Approximate values from a learned model for possibly hypothetical materials (not first-principles results)

ordered Sc2Se0.5S2.5 (space group Immm) was studied in ML-r2SCAN + SOC, where its valence-band spin-splitting coefficient α equals 0.0000 eV Å.